* Sc3ZrN4 in R-3m, rhombohedral: ML-r²SCAN+rVV10, quasi-harmonic to first order mean linear thermal expansion at 300 K by r2SCAN 7.0 10⁻⁶/K
* Ca3Nb2Co3C4 in P1: ML-r²SCAN, quasi-harmonic to first order mean linear thermal expansion at 300 K by r2SCAN 7.1 10⁻⁶/K
* Bi4Sc2Sr3 in C2/m, monoclinic: ML-r²SCAN+rVV10, quasi-harmonic to first order mean linear thermal expansion at 300 K by r2SCAN 13.6 10⁻⁶/K
* CaSiO3 in P21/c, monoclinic: ML-r2SCAN mean linear thermal expansion at 300 K 8.8 ppm/K
* Al8CuRh2 in C2/m, monoclinic: ML-r2SCAN mean linear thermal expansion at 300 K 11.0 ppm/K
* Be2MgTe3 in Cc, monoclinic: ML-r²SCAN+rVV10, quasi-harmonic to first order mean linear thermal expansion at 300 K by r2SCAN 7.6 10⁻⁶/K
* CoZr3O6 in R-3, rhombohedral: ML-r²SCAN+U mean linear thermal expansion at 300 K 7.0 ppm/K
* Zr5Bi3C in P2/m: ML-r2SCAN mean linear thermal expansion at 300 K 9.5 ppm/K
* InYb3NaB6C in Cm, monoclinic: ML-r²SCAN, quasi-harmonic to first order mean linear thermal expansion at 300 K by r2SCAN 11.0 10⁻⁶/K
* Nb2CaO4 in Pbcm, orthorhombic: ML-r²SCAN, quasi-harmonic to first order mean linear thermal expansion at 300 K by r2SCAN 6.4 10⁻⁶/K
* Ti7C6 in P-1, triclinic: ML-r²SCAN, quasi-harmonic to first order mean linear thermal expansion at 300 K by r2SCAN 5.7 10⁻⁶/K
* Ba4Nb2CdSb2O13 in P63/mmc: ML-r2SCAN mean linear thermal expansion at 300 K 11.8 ppm/K
* CoNi3P8 in Pm-3m: ML-r²SCAN, quasi-harmonic to first order mean linear thermal expansion at 300 K by r2SCAN 7.8 10⁻⁶/K
* Hg7MnAs2 in I4/mmm, tetragonal: ML-r²SCAN, quasi-harmonic to first order mean linear thermal expansion at 300 K by r2SCAN 24.6 10⁻⁶/K
* ScAsSiO6 in P-31c, trigonal: ML-r²SCAN, quasi-harmonic to first order mean linear thermal expansion at 300 K by r2SCAN 4.9 10⁻⁶/K
* YScBeC2 in R3m: ML-r²SCAN+rVV10, quasi-harmonic to first order mean linear thermal expansion at 300 K by r2SCAN 7.0 10⁻⁶/K